| formula | space group | functional | result |
|---|---|---|---|
| YIrZn | #63 | ML-DFT (r2SCAN) | modulus of hydrostatic compression 126 GPa |
| RbGaTeSe | I212121 | ML-r2SCAN+rVV10 shifted to the HSE06 gap | refractive index at 589 nm 2.52 |
| SnGeSi₂ | #122 | ML-r2SCAN shifted to the HSE06 gap | 589 nm absorption coefficient due to k-conserving transitions 1.9 per μm |
| Cu₂IrO₅ | #2 | ML-DFT (r2SCAN) | saturation magnetic polarisation Js 0.005 T |
| Cs₃TlO₂ | #59 | ML-r2SCAN+rVV10 and r2SCAN | IR intensity of the most intense mode 834 km/mol |
| Ti4MoS8 | P63/mmc | ML-DFT (r2SCAN) | second-order elastic constant C11 161 GPa |
| La₄RhGe₂ | #8 | ML-DFT (r2SCAN) | lowest plasma frequency ωp 1.35 eV |
| Rb₃Al₂N | #213 | ML-DFT (r2SCAN) | real dielectric function ε1(633 nm) 1.6 |